- RhTe2/AlGaSb2(001) stack: ML-r²SCAN interfacial energy σ 0.38 J/m2
- Lu/BeTe(110) stack: ML-r²SCAN interfacial energy σ -1.44 J/m2
- YIr2/Si(111) stack, with Li segregated at the interface: ML-r²SCAN interfacial energy σ -0.34 J/m2
- CoSn2/Si(110) stack: ML-r²SCAN interfacial energy σ 0.62 J/m2
- LaGa2/GaN(0001) stack: ML-r²SCAN interfacial energy σ 1.27 J/m2
- TaPt2/BeTe(001) stack: ML-r²SCAN interfacial energy σ 1.30 J/m2
- PdSb2/Si(110) stack, with Ir segregated at the interface: ML-r²SCAN interfacial energy σ 0.52 J/m2
- NiGe/4H-SiC(0001) stack: ML-r²SCAN interfacial energy σ 1.70 J/m2
- TaB/GaP(110) stack: ML-r²SCAN interfacial energy σ 1.70 J/m2
- YCu2/3C-SiC(100) stack: ML-r²SCAN interfacial energy σ 1.38 J/m2
- Pd3P/GaSb(100) stack: ML-r²SCAN interfacial energy σ 0.25 J/m2
- Na/In2AsP(001) stack: ML-r²SCAN interfacial energy σ -0.83 J/m2
- LaZn/CdSe(000-1) stack: ML-r²SCAN interfacial energy σ -2.25 J/m2
- NiSi/Ge(100) stack: ML-r²SCAN interfacial energy σ 1.28 J/m2
- ScGa/InGaAs2(001) stack: ML-r²SCAN interfacial energy σ -0.48 J/m2
- PdZn/Cd2SeTe(110) stack: ML-r²SCAN interfacial energy σ 0.87 J/m2
- PdAs2/AlGaN2(10-10) stack: ML-r²SCAN interfacial energy σ 2.16 J/m2
- PtIn2/InGaAs2(001) stack: ML-r²SCAN interfacial energy σ 0.94 J/m2
- Nb3Au2 on InP(110): ML-r²SCAN interfacial energy σ 0.22 J/m2
- ScIr2/CdS(10-10) stack: ML-r²SCAN interfacial energy σ -0.01 J/m2
- PtBi/In2AsP(110) stack: ML-r²SCAN interfacial energy σ 0.44 J/m2
- NiB/InP(100) stack: ML-r²SCAN interfacial energy σ 0.85 J/m2
- CoGa3/O-terminated diamond(111) stack: ML-r²SCAN interfacial energy σ -3.42 J/m2
- Zr3In/SiGe(110) stack: ML-r²SCAN interfacial energy σ -0.45 J/m2
- La5Si3/diamond(100) stack: ML-r²SCAN interfacial energy σ 3.43 J/m2
- TiPdGe/Si(100) stack: ML-r²SCAN interfacial energy σ 0.63 J/m2
- Cr3Ga/Si(100) stack, with In segregated at the interface: ML-r²SCAN interfacial energy σ 1.42 J/m2
- MgB2/ZnO(0001) stack: ML-r²SCAN interfacial energy σ -3.87 J/m2
- ScNi2/diamond(110) stack: ML-r²SCAN interfacial energy σ 3.59 J/m2
- Sc3FeC4/GaAs(100) stack: ML-r²SCAN interfacial energy σ -0.31 J/m2
- Mo2N on β-Ga2O3(001): ML-r²SCAN interfacial energy σ 1.36 J/m2
- YGa on diamond(110): ML-r²SCAN interfacial energy σ 3.58 J/m2